Machine-learning estimates, not calculations

Pnnm Ti2Se(110) on Pnma Pt2Ge3(100)
functional: estimated r2SCAN+rVV10
work of separation: 3.47 J/m²

IrGe(001)/AuSn(0001) stack
functional: estimated r2SCAN+rVV10
work of separation: 2.18 J/m²

Pd$_3$B(001)/ZrGe$_2$(021) stack
functional: estimated r2SCAN+rVV10
work of separation: 2.49 J/m²

ZnO(0001)A/SiC(111)B (F$\bar{4}$3m) stack
functional: estimated r2SCAN+rVV10
work of separation: 5.83 J/m²

Cmcm BaCu4S3(010) on I-42m Cu2HgGeS4(110)
functional: estimated r2SCAN+rVV10
work of separation: 0.69 J/m²

PdGa(111)/Fe(111) stack
functional: estimated r2SCAN+rVV10
work of separation: 3.97 J/m²

P6/mmm FeSn(20-21) on R-3m SrCN2(01-12)
functional: estimated r2SCAN+rVV10
remark: this method failed a lab check: work of separation
work of separation: 0.47 J/m²

Pm-3m MgAu(110) on Pm-3m HfRu(110)
functional: estimated r2SCAN+rVV10
work of separation: 3.45 J/m²